Approximate values: calculated results with some random noise added.

We consider a Mo0.75W0.25S2/GaSe heterobilayer, for which the approximate r²SCAN+rVV10 with HSE06 band edges conduction band offset (top layer relative to the bottom layer) is -0.52 eV.
Approximate r²SCAN+rVV10 with HSE06 band edges conduction band offset (top layer relative to the bottom layer) for a MoS2/In2Se3-tet heterobilayer: 0.26 eV.
As for a PtSeS/SnS heterobilayer, the conduction band offset (top layer relative to the bottom layer) with approximate r²SCAN+rVV10 with HSE06 band edges comes out at about -1.62 eV.
Density functional theory with approximate r²SCAN+rVV10 with HSE06 band edges puts the conduction band offset (top layer relative to the bottom layer) for a GaGeTe/MoSi2N4 heterobilayer at about 0.11 eV.
We report the approximate r²SCAN+rVV10 with HSE06 band edges conduction band offset (top layer relative to the bottom layer) for a GaSe/Bi2Se3 heterobilayer as about 1.85 eV.
Modelling an In2Se3-tet/WSe2 heterobilayer with approximate r²SCAN+rVV10 with HSE06 band edges, one finds that the conduction band offset (top layer relative to the bottom layer) is about -0.16 eV.
The table lists the approximate r²SCAN+rVV10 with HSE06 band edges conduction band offset (top layer relative to the bottom layer) for a SnS/HfS2 heterobilayer as about 1.4 eV.
